Surrogate-model predictions

With ML-HSE06, we obtain for K on Si's site next to Mg on Hf's site in HfSiO4 (space group I41/amd) a binding energy Eb for K_Si^{-2} + Mg_Hf^{-2} → (K_Si-Mg_Hf)^{-4} (energy released on pairing) of -0.32 eV.